Estimates, from a fitted model

# ML-estimated workfunction [eV]; ML-estimated atomic volume [Å³]; ML-estimated thermal conductivity k [W/(m K)]; ML-estimated T_m [K]; ML-estimated linear thermal expansion coefficient [×10⁻⁶ K⁻¹]
Ru2La5: 2.73, 30, 0.73, 1021, 12.1
Al1.98Si0.02O3 (C2/m, monoclinic): 4.17, 9.3, 17.7, 2262, 5.1